Estimates, from a fitted model

Columns: ML-estimated Poisson ratio; ML-estimated temperature of fusion [K]; ML-estimated volume per atom [Å³]; ML-estimated room-temperature thermal conductivity [W/(m K)]; ML-estimated Debye temperature [K]
Ag$_2$Ge$_3$I$_{14}$, 0.27 496 39.1 0.388 111
Pd-Pt compound PdPt$_2$, 0.38 1896 14.90 66 256
TiC$_{0.86}$N$_{0.097}$B$_{0.003}$, 0.17 3058 10.52 34.4 913
KZnNi$_2$Sb$_2$ (potassium zinc nickel antimonide), 0.29 1065 22.5 26.3 227
CsTaAs$_2$O$_8$, 0.22 1410 17.05 2.51 278
In3Pt5, 0.33 1486 17.61 15.6 241
Li-Pt-Al compound Li$_{12}$Pt$_3$Al$_4$, 0.28 1017 14.99 34.9 313
Zr-Ni-Sn compound Zr$_{2.3}$Ni$_2$Sn$_{0.7}$, 0.32 1678 17.39 10.9 332
Hf$_4$NbC$_4$N (Fm$\bar{3}$m), 0.19 3615 12.11 26.6 547
WC$_{0.9667}$N$_{0.0403}$, 0.20 3278 10.32 88 649
TiNbMgAs, 0.27 1839 17.16 13.7 358
Si$_{0.9}$Ge$_{0.1}$B$_{0.019}$C$_{1.017}$, 0.16 2466 10.57 93 1025
DyZnSF$_3$, 0.31 1405 15.54 2.20 336
BaH$_4$SO$_6$ (C2/c), 0.34 710 11.45 1.14 291
Ge$_5$P$_3$, 0.20 945 20.3 8.2 337
Bi$_{0.7}$Sb$_{1.3}$Te$_3$, 0.27 864 32.4 1.20 165
BiP, 0.27 775 25.9 7.7 184
CdS$_2$Sb$_2$Ti, 0.28 1103 22.5 1.04 246
FeTc$_2$SnO$_7$ (iron technetium tin oxide), 0.32 1551 11.21 4.72 478
CoBC4N4, 0.39 817 16.49 7.5 312
La0.6Nd2.4NbSe7, 0.28 1701 24.4 0.63 235
AgScSe$_2$ (silver scandium selenide) (I$\bar{4}$2d), 0.34 1345 22.3 1.04 216
CGaHfMo, 0.25 2112 14.36 21.5 406
SiNi4, 0.33 1494 10.75 26.2 415
Cu-Rh-Pb compound CuRhPb$_2$, 0.35 945 19.86 26.7 185
CuH$_2$ (copper hydride), 0.34 599 7.43 5.9 412
La6Al2GeS14, 0.29 1679 23.4 1.20 297
Sc-V compound ScV$_2$, 0.37 1597 17.24 14.7 276
Al$_{0.76}$O$_{0.04}$Ru$_{6.32}$W$_{0.88}$, 0.29 2141 13.90 20.1 413
H$_3$AlCN, 0.25 556 10.97 5.0 415
TiP$_2$ (titanium phosphide), 0.21 1630 14.40 12.7 641
Lu2Zr2O7 (Fd-3m), 0.27 2549 12.81 1.82 498